Machine-learning estimates for known or invented materials (not first-principles results):

ML-r2SCAN shifted to the HSE06 gap run on EuTaLaBiO6 (space group Pc) finished: ideal solar cell efficiency for a 0.5 μm thick absorber with direct absorption only = 26.1 %
ML-hybrid DFT (HSE06) run on RbLuMo₂O₈ (space group P3̄m1) finished: volume per atom = 20.2 Å3/atom